Surrogate-model predictions

bulk 2H-MoS2, complex of iron replacing a molybdenum atom and a vacant sulfur site by ML-estimated HSE06 => binding energy associated with Fe_Mo(0) + v_S(0) → Fe_Mo–v_S(0) 0.09 eV
ZrSiO4 (I41/amd), Si substituting for Zr paired with one S atom in place of a host O atom at nearest-neighbour distance by ML-predicted HSE06 => binding energy with the Fermi level at mid-gap 1.21 eV
4H-SiC, F at a C site paired with a Ru atom occupying a Si site by estimated HSE06 => reaction energy gain for F_C(+1) + Ru_Si(-1) → F_C–Ru_Si(0) 1.8 eV
bulk hexagonal BN, nearest-neighbor pair of Ta in place of one B atom and a Be_B substitution by ML-predicted HSE06 => binding energy at E_F = mid-gap 1.71 eV